Q: What does ML-DFT (r2SCAN) give for InGaCuNi (F-43m)?
A: The interband ε2 (3 eV) is 12.5.

Task: estimate the ML-DFT (r2SCAN) result for Bi6Cu6Zr (Immm).
Answer: interband ε2 (3 eV) 18.2

Task: estimate the ML-DFT (r2SCAN) result for Ir3Mn12ZrCa (C2).
Answer: interband ε2 (3 eV) 16.8

Q: What does ML-DFT (r2SCAN) give for PrInCu5Si (Fm-3m)?
A: The interband ε2 (3 eV) is 12.6.

Q: What does ML-DFT (r2SCAN) give for IrMn2Mo (I-4m2)?
A: The interband ε2 (3 eV) is 26.7.

Task: estimate the ML-DFT (r2SCAN) result for Ag2IrZn (P4/mmm).
Answer: interband ε2 (3 eV) 11.6

Task: estimate the ML-DFT (r2SCAN) result for InNiP (Pmn2_1).
Answer: interband ε2 (3 eV) 17.1

Task: estimate the ML-DFT (r2SCAN) result for Sn7Rh12Ta2 (P-3).
Answer: interband ε2 (3 eV) 14.9

Task: estimate the ML-DFT (r2SCAN) result for Rh2In9Zn2Sc2Ba (R3m).
Answer: interband ε2 (3 eV) 14.9

Task: estimate the ML-DFT (r2SCAN) result for SnRhCa (Pnma).
Answer: interband ε2 (3 eV) 8.6

Task: estimate the ML-DFT (r2SCAN) result for Zr4InGeN2 (P-6m2).
Answer: interband ε2 (3 eV) 13.7

Q: What does ML-DFT (r2SCAN) give for Y2RhPd (Fm-3m)?
A: The interband ε2 (3 eV) is 7.14.